Estimated by a model fitted to DFT

{"compound": "4H-SiC", "space_group": "P63mc", "system": "nearest-neighbor pair of antimony replacing a carbon atom and a beryllium atom occupying a silicon site", "method": "ML-estimated HSE06", "energy released by the reaction Be_Si(0) + Sb_C(+1) → Be_Si–Sb_C(+1) [eV]": 2.77}
{"compound": "cubic CaF2", "system": "As_Ca-Ni_i pair", "method": "estimated HSE06", "remark": "shallow levels aren't counted", "-3/-4 level relative to the VBM [eV]": 9.12}